{"compound": "monolayer SnSe on Pb(111)", "method": "ML-r2SCAN+rVV10", "unrelaxed work of separation W_sep [J/m^2]": 0.51}
{"compound": "PdBi2/1L HfS2 junction", "method": "ML-r2SCAN+rVV10", "unrelaxed work of separation W_sep [J/m^2]": 0.41}
{"compound": "ZrSiTe/1L GaTe junction", "method": "ML-r2SCAN+rVV10", "unrelaxed work of separation W_sep [J/m^2]": 0.24}
{"compound": "As(0001)/1L h-BN junction", "method": "ML-r2SCAN+rVV10", "unrelaxed work of separation W_sep [J/m^2]": 0.24}
{"compound": "Cr(110)/1L WSe2 junction", "method": "ML-r2SCAN+rVV10", "unrelaxed work of separation W_sep [J/m^2]": 1.42}
{"compound": "Tl(10-10)/1L ZrNCl junction", "method": "ML-r2SCAN+rVV10", "unrelaxed work of separation W_sep [J/m^2]": 0.32}
{"compound": "TiSe2/1L MoTe2 junction", "method": "ML-r2SCAN+rVV10", "unrelaxed work of separation W_sep [J/m^2]": 0.30}
{"compound": "ZrTe2/1L GaSe junction", "method": "ML-r2SCAN+rVV10", "unrelaxed work of separation W_sep [J/m^2]": 0.24}
{"compound": "Sb(01-12)/1L ZrSe2 junction", "method": "ML-r2SCAN+rVV10", "unrelaxed work of separation W_sep [J/m^2]": 0.36}
{"compound": "Pt3Sn(111)/1L PdS2 junction", "method": "ML-r2SCAN+rVV10", "unrelaxed work of separation W_sep [J/m^2]": 1.09}
{"compound": "monolayer α-In2Se3 (tetrahedral In down) on VS2", "method": "ML-r2SCAN+rVV10", "unrelaxed work of separation W_sep [J/m^2]": 0.25}
{"compound": "Rh(111)/1L HfS2 junction", "method": "ML-r2SCAN+rVV10", "unrelaxed work of separation W_sep [J/m^2]": 1.64}
{"compound": "Nb(110)/1L HfSe2 junction", "method": "ML-r2SCAN+rVV10", "unrelaxed work of separation W_sep [J/m^2]": 1.80}
{"compound": "monolayer InSe on RuO2(110)", "method": "ML-r2SCAN+rVV10", "unrelaxed work of separation W_sep [J/m^2]": 0.35}
{"compound": "monolayer BiOBr on PdBi2", "method": "ML-r2SCAN+rVV10", "unrelaxed work of separation W_sep [J/m^2]": 0.28}
{"compound": "NbS2/1L SnS junction", "method": "ML-r2SCAN+rVV10", "unrelaxed work of separation W_sep [J/m^2]": 0.49}
{"compound": "monolayer HfSe2 on IrTe2", "method": "ML-r2SCAN+rVV10", "unrelaxed work of separation W_sep [J/m^2]": 0.28}
{"compound": "RuO2(110)/1L SnO junction", "method": "ML-r2SCAN+rVV10", "unrelaxed work of separation W_sep [J/m^2]": 1.58}
{"compound": "monolayer Bi2Te3 on Cd(0001)", "method": "ML-r2SCAN+rVV10", "unrelaxed work of separation W_sep [J/m^2]": 0.47}
{"compound": "monolayer SnSe on Ni(100)", "method": "ML-r2SCAN+rVV10", "unrelaxed work of separation W_sep [J/m^2]": 2.90}
{"compound": "PdTe2/1L BiOI junction", "method": "ML-r2SCAN+rVV10", "unrelaxed work of separation W_sep [J/m^2]": 0.23}
{"compound": "monolayer BiOBr on Fe(110)", "method": "ML-r2SCAN+rVV10", "unrelaxed work of separation W_sep [J/m^2]": 0.62}
{"compound": "AuAl2(111)/1L Sb2Te3 junction", "method": "ML-r2SCAN+rVV10", "unrelaxed work of separation W_sep [J/m^2]": 0.79}
{"compound": "Al(100)/1L SnS2 junction", "method": "ML-r2SCAN+rVV10", "unrelaxed work of separation W_sep [J/m^2]": 7.55}
{"compound": "CoSi2(111)/1L HfS2 junction", "method": "ML-r2SCAN+rVV10", "unrelaxed work of separation W_sep [J/m^2]": 0.40}
{"compound": "monolayer MoSSe (Se side down) on HfTe2", "method": "ML-r2SCAN+rVV10", "unrelaxed work of separation W_sep [J/m^2]": 0.26}
{"compound": "Zn(0001)/1L MoSe2 junction", "method": "ML-r2SCAN+rVV10", "unrelaxed work of separation W_sep [J/m^2]": 0.46}
{"compound": "1T-TaSe2/1L ZrS3 junction", "method": "ML-r2SCAN+rVV10", "unrelaxed work of separation W_sep [J/m^2]": 0.28}
{"compound": "RhTe2/1L BiOI junction", "method": "ML-r2SCAN+rVV10", "unrelaxed work of separation W_sep [J/m^2]": 0.24}
{"compound": "TiC(100)/1L GaSe junction", "method": "ML-r2SCAN+rVV10", "unrelaxed work of separation W_sep [J/m^2]": 0.40}
{"compound": "PdBi2/1L WS2 junction", "method": "ML-r2SCAN+rVV10", "unrelaxed work of separation W_sep [J/m^2]": 0.34}
{"compound": "CoSi2(110)/1L MoS2 junction", "method": "ML-r2SCAN+rVV10", "unrelaxed work of separation W_sep [J/m^2]": 0.66}